ML estimates for real and hypothetical materials (not first-principles results).

Crystal; Method; Interface energy E_int [J/m^2]
4H-SiC(0001) contacted by PdZn; ML-r2SCAN meta-GGA; 1.71
Si(100) contacted by Ni, with Pd segregation; ML-r2SCAN meta-GGA; -1.11
AlGaSb2(001) contacted by NiGe; ML-r2SCAN meta-GGA; 0.85
PdGa5 on CdZnTe2(001); ML-r2SCAN meta-GGA; 0.36